According to ML-HSE, C<sub>10</sub>H<sub>10</sub>N<sub>4</sub>PtS<sub>4</sub> (P-1) has a predicted band gap of 1.41 eV.

At the ML-HSE level, MnAgBaSe<sub>3</sub> (P-3) shows a predicted band gap of 0.00 eV.

At the ML-r2SCAN+rVV10 level, Ir(111) on MoO<sub>2</sub>(100) (remark: this method failed a lab check) shows a work of separation of 1.89 J/m².

At the ML-r²SCAN level, BaZn<sub>3</sub>B<sub>2</sub>S<sub>6</sub>F<sub>2</sub> (P-3) (at 300 K) shows an isotopically pure lattice thermal conductivity of 1.54 W/(m K).